Crystal; Symmetry; System; Theory; Work function [eV]
Os2ThSiB; Cmcm, orthorhombic; (1 1 0) slab; ML-r2SCAN+rVV10; 3.21